# Output of a DFT surrogate (not simulated directly)

ScRu2Sn (space group P4/mmm) by ML-r2SCAN meta-GGA → plasma energy ħω_p 4.79 eV
P4/mmm CoPt(101) on Pm-3m CsBr(100) by ML-r²SCAN+rVV10 (remark: this method failed a lab check) → separation work 0.55 J m⁻²
La3Ir2Sc4 (space group C2/m) by ML-r2SCAN meta-GGA → plasma energy ħω_p 2.24 eV
MgO (space group P63mc), migration of the Mg interstitial, ion charge: 2, path: the easiest by ML-HSE06 on a learned potential's paths → diffusion barrier 0.99 eV
MoP2 (space group P63/mmc), Mo_P + P_Mo antisite pair, charge: 0 by ML-r²SCAN+rVV10 → formation energy of a pair of neighbouring anti-site defects 5.69 eV
HfAg2(131) slab (space group Cmcm) by ML-r2SCAN meta-GGA → r2SCAN Ead(NH3) -1.27 eV
Sr3Zn2Cu2As4(01-11) slab (space group P-3m1), from the bulk band edges by ML-r2SCAN meta-GGA → VBM depth below vacuum 2.99 eV
Mn2Al9Sn3Pt4Rh6 (space group Cm) by ML-r2SCAN meta-GGA → predicted energy band gap 0.00 eV
bilayer CuTe by ML-r²SCAN+rVV10 (remark: this method failed a lab check) → interfacial work of separation 0.344 J m⁻²
Hf5Sn3 in contact with GaP(110) by ML-r2SCAN meta-GGA → interfacial energy per unit area (γ_int) -0.06 J m⁻²
cubic La(111) contact to HgCdTe2(100) [zincblende (110)] by ML-r²SCAN+rVV10 with HSE06 band edges (remark: this method failed a lab check) → n-type Schottky barrier height -0.45 eV
Mn4FeGe2B2Au (space group C222) by ML-r2SCAN meta-GGA → average linear thermal expansion coefficient at room temperature 14.7 10⁻⁶/K